Surrogate-model predictions

Formula, Functional, Remark, Work of separation [J/m²]
Pnma ZrGe(110) on P63mc GaN(11-20), ML-estimated r2SCAN+rVV10, this method failed a lab check: work of separation, 1.8